Calculated results with some random noise added

Formula	Space group	System	Theory	Remark	Result
4H-SiC	P63mc	one C atom in an interstitial position paired with a single B atom replacing C at nearest-neighbour distance	approximate HSE06	B_C–C_i(+1) has rearranged away from the named sites	charge-conserving binding energy for B_C(-1) + C_i(+2) → B_C–C_i(+1) 3.44 eV
baddeleyite-type HfO2	-	Si at a site normally held by Hf immediately neighbouring an extra F atom between lattice sites	approximate HSE06	the host may rearrange around Si_Hf–F_i(0); Si_Hf–F_i can rearrange into a lower defect; the host may rearrange around F_i(0); F_i can rearrange into a lower defect	complex binding energy, Si_Hf(0) + F_i(0) → Si_Hf–F_i(0) 0.77 eV